Machine-learning estimates for known or invented materials (not calculations).

Ag3Al in P63/mmc, (0001) surface by ML-r2SCAN → work function 4.60 eV
V₂RuC₂ in P4/mbm, (111) surface plane by ML-PBEsol → work function 4.52 eV